Estimates, from a fitted model

For each compound: ML-estimated longitudinal velocity [km/s]; ML-estimated ΔH_f [eV/atom]; ML-estimated atomic volume Ω [Å³]
K6Hg3Sn3NiSe13: 2.65 -0.76 28.8
SrGeSb2: 3.32 -0.51 30.8
Ta2CSe: 3.98 -0.76 15.21
TaCd0.15Al1.77 [No. 191]: 5.6 -0.26 16.37
TbCrP2: 5.7 -1.11 17.39
V0.95Mo0.05: 6.0 -0.04 13.87
Cs5Sr6Mg3GeAs9: 3.32 -0.93 32.4
SmN5 [No. 11]: 4.76 -0.18 14.06
DyFe2Tl: 3.73 -0.16 18.56
Zr2TiMnSb2: 5.1 -0.67 19.75
Nd0.8Pr0.2Fe4As12: 5.5 -0.39 16.95
AlInSi2Te6Se: 2.86 -0.38 31.4
MgCdSn2Sb4: 3.56 -0.14 33.6
K3CdBi5O10: 3.11 -1.40 18.37
YCoSb: 4.78 -0.76 20.2
Sr3GeC2: 4.34 -0.30 25.0
CsTi1.12W0.88O6: 5.2 -2.67 15.29
Cu0.92Ni0.08: 4.90 0.00 11.69
Cs2PbBr4: 2.14 -1.59 42.2
Cs5.7K0.3Fe2O5: 2.99 -1.52 25.5
Fe2.5V0.5O4: 6.9 -1.82 10.58
K2NiGe3Se8: 2.89 -0.63 27.2
MgNi0.99Co0.01Sb: 4.94 -0.40 18.49
Zn1.25Ge0.44Sn0.55Bi0.01Cd0.75 [Fm-3m]: 3.64 -0.01 21.2
Na0.968Ca0.032Mg0.032Al0.968Ge2Se6: 3.18 -0.72 26.0
Ba2ZnAsSb [Cmc21]: 3.48 -1.00 33.4
Ce0.66Pr0.34B6: 8.3 -0.54 10.11
CeCuB3: 6.7 -0.56 11.64
Rb0.97Cs0.03I: 2.24 -1.71 49.5
Ni0.8Cu0.2 [No. 194]: 5.7 -0.03 11.06
Ti2AlC0.72N0.28: 8.7 -0.86 13.60
CeEuAgSbAs: 3.54 -1.10 27.2